Surrogate-model predictions

Compound & Functional & Remark & Work of separation W_sep [J/m^2] \\
\hline
Al₂O₃ (100) (C2/m)/FeP₂ (101) (Pnnm) & ML-predicted r2SCAN+rVV10 & - & 0.61 \\
Sn(100) on Sr2TiO4(001) (K2NiF4 structure) & ML-predicted r2SCAN+rVV10 & this method failed a lab check: a work of adhesion's change between two substrates & 0.66 \\
PdHg (101) (P4/mmm)/SiO₂ (101̄0) (P3₂21) & ML-predicted r2SCAN+rVV10 & this method failed a lab check: work of separation & 1.34 \\
Zr₂Si (101) (I4/mcm)/MgPd (110) (Pm3̄m) & ML-predicted r2SCAN+rVV10 & - & 2.6 \\
HfB₁₂ (100) (Fm3̄m)/W (100) (Im3̄m) & ML-predicted r2SCAN+rVV10 & - & 5.98 \\
KTbS₂ (101̄4) (R3̄m)/MgSiAs₂ (001) (I4̄2d) & ML-predicted r2SCAN+rVV10 & - & 0.66 \\
Pt₂Si (100) (I4/mmm)/Au (110) (Fm3̄m) & ML-predicted r2SCAN+rVV10 & - & 2.9 \\
Immm V3B4(001) on I41/amd HfSiO4(110) & ML-predicted r2SCAN+rVV10 & this method failed a lab check: work of separation & 1.81 \\
Mo₂C (101) (Pbcn)/Tm (0001) (P6₃/mmc) & ML-predicted r2SCAN+rVV10 & - & 4.06 \\
ZnS (0001)A (P6₃mc)/NaErS₂ (0001) (R3̄m) & ML-predicted r2SCAN+rVV10 & - & 0.39 \\
AcH₂ (111) (Fm3̄m)/Sn (110) (I4₁/amd) & ML-predicted r2SCAN+rVV10 & - & 1.29 \\
Al (100) (Fm3̄m)/MoO₂ (001) (P4₂/mnm) & ML-predicted r2SCAN+rVV10 & - & 1.94 \\
YAg (111) (Pm3̄m)/Au (110) (Fm3̄m) & ML-predicted r2SCAN+rVV10 & - & 3.73 \\
Pt₂Si₃ (0001) (P6₃/mmc)/InGaP₂ (100) (P4̄m2) [zincblende (110)] & ML-predicted r2SCAN+rVV10 & this method failed a lab check: work of separation & 1.29 \\
Fm-3m Cu(110) on F-43m YNiSb(110) & ML-predicted r2SCAN+rVV10 & this method failed a lab check: work of separation & 2.56 \\
NiSi₂ (111) (Fm3̄m)/CaSb₂O₆ (112̄0) (P3̄1m) & ML-predicted r2SCAN+rVV10 & this method failed a lab check: work of separation & 2.54 \\
ZrSi (010) (Cmcm)/Ti₂O (101̄0) (P3̄m1) & ML-predicted r2SCAN+rVV10 & - & 3.87 \\
Mo (110) (Im3̄m)/Cu₃TaSe₄ (110) (P4̄3m) & ML-predicted r2SCAN+rVV10 & this method failed a lab check: work of separation & 1.71 \\
SrTiO₃ (100) (Pm3̄m)/CdF₂ (111) (Fm3̄m) & ML-predicted r2SCAN+rVV10 & - & 0.85 \\
NbTe₂ (101̄) (C2/m)/AgInSe₂ (110) (I4̄2d) & ML-predicted r2SCAN+rVV10 & this method failed a lab check: work of separation & 0.21 \\
CuGaS₂ (110) (I4̄2d)/HfO₂ (001) (P4₂/nmc) & ML-predicted r2SCAN+rVV10 & - & 0.95 \\
Fe (110) (Im3̄m)/YP (100) (Fm3̄m) & ML-predicted r2SCAN+rVV10 & - & 2.37 \\
R-3m PdCoO2(01-15) on I4/mcm Ta2Ni(110) & ML-predicted r2SCAN+rVV10 & - & 4.82 \\
LiZn (111) (Fd3̄m)/Hf₃AlN (001) (Cmcm) & ML-predicted r2SCAN+rVV10 & - & 2.14 \\
AgCu₂PS₄ (010) (Pmn2₁)/Bi₂Te₂S (0001) (R3̄m) & ML-predicted r2SCAN+rVV10 & - & 0.31 \\
Pm-3m Cu3Au(100) on Cmcm ZrSi2(010) & ML-predicted r2SCAN+rVV10 & - & 4.3 \\
TmIn₃ (110) (Pm3̄m)/Ti₂GaN (0001) (P6₃/mmc) & ML-predicted r2SCAN+rVV10 & - & 3.09 \\
R3m NiS(02-21) on P63/mcm Hf5Ge3(10-10) & ML-predicted r2SCAN+rVV10 & - & 3.59 \\
PtSn₂ (110) (Fm3̄m)/Ga₂AsP (100) (P4̄m2) [zincblende (110)] & ML-predicted r2SCAN+rVV10 & this method failed a lab check: work of separation & 0.86 \\
Os (0001) (P6₃/mmc)/LaCuO₃ (112̄0) (R3̄c) & ML-predicted r2SCAN+rVV10 & - & 2.91 \\
PtSn (101̄0) (P6₃/mmc)/NbB₂ (101̄1) (P6/mmm) & ML-predicted r2SCAN+rVV10 & - & 1.78 \\
Fm-3m NbN(100) on Fm-3m Co2MnGa(110) & ML-predicted r2SCAN+rVV10 & - & 2.78 \\